Neural-network predictions for possibly hypothetical materials

ML-r2SCAN meta-GGA run on NbAu2Fe (Pmmn) finished: ε″ (interband, 0.5 eV) = 58
ML-r2SCAN meta-GGA run on PrCo4B4 (R-3c) finished: ε″ (interband, 0.5 eV) = 40.3
ML-r2SCAN meta-GGA run on ZnIn8Ag2 (C2/m, #12) finished: ε″ (interband, 0.5 eV) = 175
ML-r2SCAN meta-GGA run on Cu3Zr13 (Amm2) finished: ε″ (interband, 0.5 eV) = 104
ML-r2SCAN meta-GGA run on Zr3Rh7Pt2 (R-3m, #166) finished: ε″ (interband, 0.5 eV) = 107
ML-r2SCAN meta-GGA run on DyAl15Ga12Cu11Ni3 (Cmmm, #65) finished: ε″ (interband, 0.5 eV) = 102
ML-r2SCAN meta-GGA run on La2Ir4AuSb3 (P-4m2) finished: ε″ (interband, 0.5 eV) = 36.3
ML-r2SCAN meta-GGA run on MgPdCuZn (F-43m, #216) finished: ε″ (interband, 0.5 eV) = 29.0
ML-r2SCAN meta-GGA run on ZnIn8Cu (Im-3m) finished: ε″ (interband, 0.5 eV) = 146
ML-r2SCAN meta-GGA run on NbPt5Ge (Cmmm, #65) finished: ε″ (interband, 0.5 eV) = 39.4
ML-r2SCAN meta-GGA run on Ca2NpAlCu6Ge5 (P41, #76) finished: ε″ (interband, 0.5 eV) = 65
ML-r2SCAN meta-GGA run on Y6Mg3Zr10Bi3As6C5 (I4mm, #107) finished: ε″ (interband, 0.5 eV) = 34.8
ML-r2SCAN meta-GGA run on Co24Al5 (I-43m, #217) finished: ε″ (interband, 0.5 eV) = 106
ML-r2SCAN meta-GGA run on ScAg5B2As2 (P3, #143) finished: ε″ (interband, 0.5 eV) = 25.8
ML-r2SCAN meta-GGA run on SbMg13 (Fm-3c, #226) finished: ε″ (interband, 0.5 eV) = 167
ML-r2SCAN meta-GGA run on SrZnSn2 (P21/m, #11) finished: ε″ (interband, 0.5 eV) = 29.4
ML-r2SCAN meta-GGA run on BaCa2Cu2In2 (R-3m) finished: ε″ (interband, 0.5 eV) = 50
ML-r2SCAN meta-GGA run on Ni3Cu4Al4 (Immm, #71) finished: ε″ (interband, 0.5 eV) = 71
ML-r2SCAN meta-GGA run on Cr2CoIr (I4/mmm, #139) finished: ε″ (interband, 0.5 eV) = 89
ML-r2SCAN meta-GGA run on Nb3ZnSnOs2C2 (Cm, #8) finished: ε″ (interband, 0.5 eV) = 45.5
ML-r2SCAN meta-GGA run on La2CuAu3As4 (P-4m2, #115) finished: ε″ (interband, 0.5 eV) = 37.6
ML-r2SCAN meta-GGA run on YZr6ZnRh (P3m1) finished: ε″ (interband, 0.5 eV) = 96
ML-r2SCAN meta-GGA run on Hf10IrS4Br3 (C2/m, #12) finished: ε″ (interband, 0.5 eV) = 38.8
ML-r2SCAN+rVV10 run on Ba2CuBi3 (Pmm2, #25) finished: ε″ (interband, 0.5 eV) = 17.5